Estimated by a model fitted to DFT

## polar orthorhombic HfO2, Ti_Hf substitution beside Ca substituting for Hf
ML-HSE06 results
binding energy, neutral complex from neutral partners: 0.54 eV

## β-Si3N4 (P63/m), Zr on Si's site next to interstitial H
estimated HSE06 results
binding energy (positive if they attract) (Fermi level at mid-gap): 0.31 eV

## HfZrO4 (Pc), B-on-Zr substitution paired with As substituting for O at nearest-neighbour distance, an ordered alloy
surrogate HSE06 results
complex binding energy for total charge +2: 3.49 eV

## diamond cubic Si (Fd-3m), complex of substitutional Ca on the Si sublattice and the Si vacancy
ML-predicted HSE06 results
energy lowering upon pairing, Ca_Si(0) + v_Si(0) → Ca_Si–v_Si(0): 3.56 eV

## rutile (TiO2), one Be atom in place of a host Ti atom next to H at an interstitial site
ML-predicted HSE06 results
neutral-state association energy: 2.85 eV

## germanium, 1NN complex of Ga at a site normally held by Ge with Pt substituting for Ge
ML-estimated HSE06 results
complex binding energy with E_F at the conduction band's bottom: -0.13 eV

## α-quartz SiO2 (P3221), nearest-neighbor pair of Mg replacing a Si atom and Cu substituting for Si
surrogate HSE06 results
binding energy (positive if they attract) (Cu_Si(-1) + Mg_Si(-1) → Cu_Si–Mg_Si(-2)): 1.11 eV

## monoclinic ZrO2, Be at a Zr site paired with La in place of one Zr atom
surrogate HSE06 results
binding energy (Fermi level at the host's own trapped hole's level): 1.27 eV

## 4H-SiC, H substituting for C immediately neighbouring As on the C sublattice
ML-HSE06 results
binding energy in the neutral charge state: 3.32 eV

## β-Ga2O3, 1NN complex of substitutional Ag on the Ga site with the Mg_Ga substitutional defect
ML-HSE06 results
charge-neutral pair binding energy: 0.51 eV

## InGaZnO4 (P2/m), one Hf atom in place of a host In atom next to one Hf atom in place of a host Ga atom, an ordered alloy
ML-estimated HSE06 results
binding energy of the +2 complex: -0.03 eV

## rock-salt MgO, complex of Ca substituting for Mg and the O interstitial at nearest-neighbour separation
ML-estimated HSE06 results
binding energy (positive if they attract) (Fermi level at the conduction band's bottom): 0.46 eV